(010) Sb$_3$AsO$_6$ surface [Cm, no. 8], from the bulk band edges / ML-HSE06 / ionization potential (IP) 6.46 eV
(100) fluorite ThO$_2$ surface, from the bulk band edges / ML-HSE06 / ionization potential (IP) 6.40 eV
Ni(OAg)Cl [Pnma], (001) surface, from the bulk band edges / ML-r2SCAN+U+rVV10 / ionization potential (IP) 6.33 eV
(120) CrVO4-type InVO$_4$ surface, from the bulk band edges / ML-r2SCAN / ionization potential (IP) 8.45 eV
RbAgHfS3 [P21/m], (010) surface, from the bulk band edges / ML-HSE06 / ionization potential (IP) 3.47 eV
(110) Rb$_3$YNp$_2$S$_6$ surface [C2/m, no. 12], from the bulk band edges / ML-HSE06 / ionization potential (IP) 3.39 eV
MgBe4I2F8 [P1], (110) surface, from the bulk band edges / ML-r2SCAN / ionization potential (IP) 7.09 eV
YNaZrS4 [Imma], (011) surface, from the bulk band edges / ML-HSE06 / ionization potential (IP) 4.99 eV
(001) K$_2$PtTe$_2$ surface [Immm, no. 71], from the bulk band edges / ML-r2SCAN+rVV10 / ionization potential (IP) 2.43 eV
(11$\bar{1}$) CaZnGe$_2$O$_6$ surface [C2/c, no. 15], from the bulk band edges / ML-r2SCAN / ionization potential (IP) 6.95 eV
(010) Y$_2$Cu$_2$Pb$_2$Se$_2$S$_5$ surface [P$\bar{1}$, no. 2], from the bulk band edges / ML-HSE06 / ionization potential (IP) 5.45 eV
(10$\bar{1}$1) MgFe$_2$PtO$_6$ surface [R3, no. 146], from the bulk band edges / ML-r2SCAN+U / ionization potential (IP) 6.36 eV